Estimated by a model fitted to DFT

| crystal | system | theory | pair binding energy at total charge 0 [eV] |
|---|---|---|---|
| monoclinic HfO2 | 1NN complex of Nb at a site normally held by Hf with K at an interstitial site | ML-predicted HSE06 | 0.53 |